Surrogate-model predictions

According to ML-r2SCAN+rVV10, Fd-3m LaRu2(110) deposited on P21/c bismuth oxide (10-1) (remark: this method failed a lab check: work of separation) has an interface separation energy of 1.9 J m⁻².
At the ML-r2SCAN+rVV10 level, Pm-3n W(100) on I4/mmm ZrH2(101) shows an interface separation energy of 3.6 J m⁻².
At the ML-r2SCAN+rVV10 level, Pm-3m ZrIr3(100) deposited on I-42d zinc germanium phosphide (110) (remark: this method failed a lab check: work of separation) shows an interface separation energy of 3.9 J m⁻².
According to ML-r2SCAN+rVV10, P4/nmm TaMoN(001) deposited on F-43m gallium antimonide (100) (remark: this method failed a lab check: work of separation) has an interface separation energy of 1.3 J m⁻².
According to ML-r2SCAN+rVV10, P42/mnm RuO2(101) on Fm-3m Ca(100) has an interface separation energy of 3.8 J m⁻².
According to ML-r2SCAN+rVV10, Pm-3m VTc(111) on Cmcm CrB(010) has an interface separation energy of 5 J m⁻².
According to ML-r2SCAN+rVV10, P63/mmc lanthanum(0001) deposited on Pm-3m TmIn3(110) has an interface separation energy of 2.2 J m⁻².
At the ML-r2SCAN+rVV10 level, R-3m CdCN2(11-20) on Cmc21 Bi2GeO5(100) shows an interface separation energy of 1.2 J m⁻².
According to ML-r2SCAN+rVV10, R-3m PtTe(0001) deposited on P-6m2 tungsten carbide (10-10) has an interface separation energy of 1.2 J m⁻².
According to ML-r2SCAN+rVV10, P6/mmm YGa2(0001) deposited on P63/mmc manganese arsenide (10-10) has an interface separation energy of 2.1 J m⁻².
At the ML-r2SCAN+rVV10 level, Pnma Ir3Si4(100) deposited on Pm-3m cesium lead chloride (100) (remark: this method failed a lab check: work of separation) shows an interface separation energy of 0.8 J m⁻².
At the ML-r2SCAN+rVV10 level, P-6m2 MoP(10-10) on P63mc GaN(10-10) (remark: this method failed a lab check: work of separation) shows an interface separation energy of 1.8 J m⁻².
At the ML-r2SCAN+rVV10 level, P-421c tetrapalladium sulfide (110) deposited on P42/mnm nickel fluoride (101) (remark: this method failed a lab check: work of separation) shows an interface separation energy of 1 J m⁻².
According to ML-r2SCAN+rVV10, P63/mmc rhenium(0001) deposited on Pn-3m silver oxide (110) (remark: this method failed a lab check: work of separation) has an interface separation energy of 3.4 J m⁻².
At the ML-r2SCAN+rVV10 level, Fd-3m Pd13Te3(100) deposited on F-43m ThNiSn(100) (remark: this method failed a lab check: work of separation) shows an interface separation energy of 3 J m⁻².
At the ML-r2SCAN+rVV10 level, P4/nmm praseodymium oxychloride (001) deposited on P42/nmc mercuric iodide (001) shows an interface separation energy of 0.2 J m⁻².
At the ML-r2SCAN+rVV10 level, Fm-3m sodium sulfide (110) deposited on I-42d silver gallium selenide (101) shows an interface separation energy of 0.8 J m⁻².
According to ML-r2SCAN+rVV10, Imm2 Cu2SnTe3(010) deposited on P42/mnm titanium dioxide (101) (remark: this method failed a lab check: work of separation) has an interface separation energy of 0.3 J m⁻².
At the ML-r2SCAN+rVV10 level, R32 trinickel diselenide (11-20) deposited on P42/nmc zirconia(100) (remark: this method failed a lab check: work of separation) shows an interface separation energy of 1.6 J m⁻².
According to ML-r2SCAN+rVV10, C2/m Ni3Sn4(100) deposited on Pna21 zinc germanium nitride (010) (remark: this method failed a lab check: work of separation) has an interface separation energy of 2.2 J m⁻².
According to ML-r2SCAN+rVV10, Fm-3m niobium nitride (100) deposited on P63/mmc nickel antimonide (10-10) has an interface separation energy of 1.3 J m⁻².
At the ML-r2SCAN+rVV10 level, Fm-3m sodium iodide (100) deposited on Pca21 hafnium oxide (100) shows an interface separation energy of 0.4 J m⁻².
At the ML-r2SCAN+rVV10 level, Pm-3m TiIr3(111) deposited on C2/c niobium pentoxide (100) (remark: this method failed a lab check: work of separation) shows an interface separation energy of 2.1 J m⁻².
According to ML-r2SCAN+rVV10, Fm-3m rhodium(100) deposited on P-6m2 tungsten carbide (10-11) has an interface separation energy of 5.4 J m⁻².
At the ML-r2SCAN+rVV10 level, Fm-3m RbCl(100) on Fd-3m C(111) shows an interface separation energy of 0.3 J m⁻².
According to ML-r2SCAN+rVV10, P63/mmc cadmium(10-10) deposited on P42/mnm cobalt(II) fluoride (101) (remark: this method failed a lab check: work of separation) has an interface separation energy of 0.7 J m⁻².
According to ML-r2SCAN+rVV10, P42/mnm V8N(100) deposited on P2/c scandium niobate (110) (remark: this method failed a lab check: work of separation) has an interface separation energy of 2.2 J m⁻².
According to ML-r2SCAN+rVV10, P-4m2 CdZnTe2(100) [zincblende (110)] deposited on Pnma yttrium fluoride (010) has an interface separation energy of 0.3 J m⁻².
At the ML-r2SCAN+rVV10 level, the Cu3Au(111)/Al-terminated lithium aluminate (101) interface (remark: this method failed a lab check: a work of adhesion's change between two substrates) shows a work of interfacial separation per unit area of 1.1 J m⁻².
According to ML-r2SCAN+rVV10, P6/mmm LaZn5(0001) deposited on C2/c zinc metasilicate (100) (remark: this method failed a lab check: work of separation) has an interface separation energy of 2.3 J m⁻².
At the ML-r2SCAN+rVV10 level, I4/mmm La2BiO2(103) deposited on F-43m TbNiSb(110) (remark: this method failed a lab check: work of separation) shows an interface separation energy of 1.4 J m⁻².
At the ML-r2SCAN+rVV10 level, I-42m Cu2ZnGeSe4(001) on Pm-3m SrTiO3(100) shows an interface separation energy of 0.9 J m⁻².